Surrogate-model predictions

- 4H-silicon carbide, As at the Si position adjacent to N at the Si position: ML-predicted HSE06 (remark: shallow levels aren't counted) transition level above valence band (+1/0) 1.93 eV
- monoclinic hafnium oxide, K at the Hf position adjacent to W at the Hf position: ML-HSE06 (remark: shallow levels aren't counted) transition level above valence band (-2/-3) 4.28 eV
- quartz (silica) in P3221, no. 154, Al at the Si position adjacent to Cr at an interstitial site: ML-predicted HSE06 (remark: shallow levels aren't counted) transition level above valence band (+1/0) 3.84 eV